# Machine-learning estimates for known or invented materials (not simulated directly)

Calculations on a substitutional P impurity at the S site in tetragonal Cd1 Ge1 Na2 S4 in I4̄ with ML-r²SCAN+rVV10 with HSE06 band edges (remark: further charges may be stable) yield an E(0/-) - E_VBM of 1.75 eV. With ML-r²SCAN with HSE06 band edges, we obtain for a substitutional Cr impurity at the Zn site in orthorhombic As2 Ba1 Zn2 in Pnma (remark: further charges may be stable) an E(0/-) - E_VBM of 0.35 eV. With ML-DFT-HSE06, we obtain for P on the Be site in tetragonal Be1 P2 Ti1 in I4̄2d (remark: further charges may be stable) an E(0/-) - E_VBM of 1.36 eV. With ML-r²SCAN with HSE06 band edges, we obtain for a N vacancy in orthorhombic Mo1 N4 Zn3 in Pmn2₁ (remark: further charges may be stable) an E(0/-) - E_VBM of 2.57 eV. Calculations on O vacancy in BeB2ON2 in P3m1 with ML-r²SCAN with HSE06 band edges (remark: further charges may be stable) yield an E(0/-) - E_VBM of 5.02 eV. With ML-r²SCAN with HSE06 band edges, we obtain for a substitutional Mg impurity at the Mn site in monoclinic Hf1 Mn2 Se4 in C2/c (remark: further charges may be stable) an E(0/-) - E_VBM of 1.57 eV. Calculations on a substitutional Cd impurity at the Au site in orthorhombic Au1 Ge1 S3 Sc1 in Cmcm with ML-DD-RSH-CAM (remark: further charges may be stable) yield an E(0/-) - E_VBM of 1.13 eV. Calculations on interstitial O in BaCa4Au2O8 in I4/mmm with ML-r²SCAN with HSE06 band edges (remark: further charges may be stable) yield an E(0/-) - E_VBM of 1.46 eV. Calculations on Sn on Bi's site in BiSbTe3 in P2/m with ML-DFT-HSE06 (remark: further charges may be stable) yield an E(0/-) - E_VBM of 0.00 eV. With ML-DFT-HSE06, we obtain for Al on In's site in CuInTe2 in I-42d (remark: further charges may be stable) an E(0/-) - E_VBM of 1.33 eV. With ML-DFT-HSE06, we obtain for a substitutional Ga impurity at the Ti site in tetragonal O2 Ti1 in P4₂/mnm (remark: further charges may be stable) an E(0/-) - E_VBM of 0.25 eV. Calculations on a substitutional Fe impurity at the Ga site in monoclinic Al2 Ga1 N3 in Cc with ML-DFT-HSE06 (remark: further charges may be stable) yield an E(0/-) - E_VBM of 3.26 eV.